Predictions of a model fitted to DFT (not first-principles results):

Crystal & Space group & Case & Functional & Remark & Formation energy with Fermi level at valence band top (charge +2) [eV] \\
\hline
BiAl7O12 & P-1, No. 2 & missing Al atom (v(Al)), in the growth that favours it most & ML-r2SCAN with HSE06 band edges & further charges may be stable & 4.45 \\
barytocalcite barium calcium carbonate & - & missing O atom (v(O)), in the growth that favours it most & ML-r2SCAN with HSE06 band edges & further charges may be stable & -2.71 \\